According to ML-r²SCAN, Cu2CdSiSeS3 (space group Cm) has an estimated bandgap of 1.24 eV. According to an ML model of the study of a defect (r²SCAN+rVV10, against HSE06's band edges), silver at an interstitial site (Ag_i) in MgHg2CdSe4 (space group I-42m) (remark: further charges may be stable) has a ΔEf of the defect at midgap under optimal growth conditions for its formation of 0.32 eV. At the ML-r²SCAN+rVV10 level, C-terminated tungsten carbide (0001) (tungsten carbide type) with a CuAu(101) overlayer (remark: this method failed a lab check) shows an interface separation energy of 3.34 J/m2. At the ML-r²SCAN+rVV10 level, tetragonal germanium dioxide (100) on anti-Ruddlesden-Popper Ca4P2O(110) (remark: this method failed a lab check) shows a work of separation per unit area of 0.85 J/m2. At the ML-HSE06 level, ThC (space group Fm-3m) shows an estimated bandgap of 0.00 eV. According to ML-r²SCAN+rVV10, the (102) Sr2AgAs2 surface (space group C2/m) has an E_vac − EF of 3.23 eV. According to ML-r²SCAN+rVV10, ordered Ba2.5Sr2.5Bi3 (space group Amm2) has an elastic shear modulus of 18.6 GPa. According to ML-HSE06, Tm2GeTe4 (space group Pc) (remark: 4f levels left out) has an estimated bandgap of 1.13 eV. According to an ML model of a dielectric-dependent hybrid + SOC, the strontium stannate/AgTaxNb1−xO3 (x = 0.25) heterojunction on a (001) GdScO3 substrate (remark: this method failed a lab check) has a valence band lineup (SrSnO3 measured from AgTa0.25Nb0.75O3) of -1.36 eV. According to ML-r²SCAN with HSE06 band edges, an indium antisite on the aluminum site (InAl) in InAlO3 (space group R32) (in the growth that favours it most) (remark: further charges may be stable) has a defect formation energy at mid-gap of 0.61 eV. At the ML-r²SCAN level, LaMn2Si (space group R3m) shows an elastic shear modulus of 48.1 GPa. According to ML-r²SCAN, the (10-12) Sc9Tl2HgC6 surface (space group P6_3/mmc) has a surface energy γ of 1.48 J/m2.